Estimates, from a fitted model

Columns: ML-estimated Debye temperature Θ_D [K]; ML-estimated shear modulus [GPa]; ML-estimated mean atomic volume [Å³]
MnSe₀.₅Te₁.₅ (Pa-3, cubic): 220 25.3 25.9
Tl₂ZrBaS₄: 190 18.9 27.1
Sc₁₄Ba₁₂O₃₃: 430 60 15.36
ErP₁₂Ru₄: 560 101 15.09
Cr₀.₈₄Fe₀.₁₆: 560 110 11.97
Pb₂Au₄La: 140 20.1 22.5
Pd₂Yb (Fd-3m, cubic): 210 38.8 17.76
Li₀.₈₈Nb₃O₀.₂₇N₃.₇₃: 510 142 10.35
Sc0.95V0.05N0.87O0.11: 740 133 11.50
AgMnHoBaGe₂: 240 36.5 23.6
AuEu (Pm-3m, cubic): 150 19.7 27.3
Cu₂Mn₂Pr₄Tb₂As₉: 250 40.6 21.2
IrTi₂C: 440 101 12.83
Na3Zn2Sn2Br3O12: 300 24.2 14.64
ZrC₂B₄: 830 141 8.63
HfZr₃GeIr₄: 280 91 17.33
TiLi₄Si₂: 480 29.9 16.42
Rb₂S₃Sr₃: 190 10.6 37.5
Yb11Ni4In9: 200 27.8 24.5
Ge₂Sb₂H₂O: 180 11.5 20.2
YInNi: 260 34.6 20.2
TlNi₄Nd: 270 43.4 15.18
AuNi₃Mg₂₁: 360 24.9 20.3
Nb2NiSe4 (C2/m): 260 40.9 18.96
RhNbB: 440 130 12.16
Hf0.04Ti0.96Rh: 330 54 14.90
Yb₀.₈Ba₀.₂ZnCu₄: 270 37.0 15.19
Sc₄As₆Ru₇: 350 85 15.51
Ni7Au3: 290 58 12.80
AgInMg₂O₄: 420 54 12.15
Ag₃Cu₆Ba₃Sb₇: 210 27.3 23.5
ZnSiNi: 420 61 13.07